{"formula": "La3Dy2HoO9", "sg": "R-3, #148", "xc": "ML-r2SCAN", "effective mass of holes [m_0]": 2.81}
{"formula": "TiNb3O9", "sg": "Cc", "xc": "ML-r²SCAN+U", "effective mass of holes [m_0]": 9.8}
{"formula": "RbBMnTe3", "sg": "Cmcm, #63", "xc": "ML-r2SCAN", "effective mass of holes [m_0]": 0.68}
{"formula": "C30H24As2N8O2", "sg": "P-1, #2", "xc": "ML-r²SCAN+rVV10", "effective mass of holes [m_0]": 7.3}
{"formula": "C12H12N2O3Se", "sg": "P-1, #2", "xc": "ML-r²SCAN+rVV10", "effective mass of holes [m_0]": 7.4}
{"formula": "BaSr7Li8La8Se16S8", "sg": "P-1, #2", "xc": "ML-r²SCAN+rVV10", "effective mass of holes [m_0]": 1.47}
{"formula": "CsCuSc2S4", "sg": "P2/m, #10", "xc": "ML-r²SCAN+rVV10", "effective mass of holes [m_0]": 0.83}
{"formula": "Ag2TcBr6", "sg": "R-3, #148", "xc": "ML-r²SCAN+rVV10", "effective mass of holes [m_0]": 2.64}
{"formula": "C12H11N3O7", "sg": "P-1, #2", "xc": "ML-r²SCAN+rVV10", "effective mass of holes [m_0]": 10.4}
{"formula": "ordered GeTe0.75S0.25", "sg": "P2/c, #13", "xc": "ML-r2SCAN", "effective mass of holes [m_0]": 0.124}
{"formula": "Tl3La(LuO3)4", "sg": "R32, #155", "xc": "ML-r2SCAN", "effective mass of holes [m_0]": 2.42}
{"formula": "Na2MnTcClF11", "sg": "P2/m, #10", "xc": "ML-r²SCAN+rVV10", "effective mass of holes [m_0]": 20.6}
{"formula": "Sr2ZrTi2Al2O11", "sg": "P21, #4", "xc": "ML-r2SCAN", "effective mass of holes [m_0]": 4.4}
{"formula": "CaCu2O2", "sg": "I41/amd", "xc": "ML-r²SCAN, averaged at 300 K, over all directions", "average hole effective mass [m_0]": 1.50}
{"formula": "CdCuF4", "sg": "Pnc2, #30", "xc": "ML-r2SCAN", "effective mass of holes [m_0]": 10.3}
{"formula": "CeYAl2O6", "sg": "R32", "xc": "ML-r²SCAN+U", "effective mass of holes [m_0]": 28.3}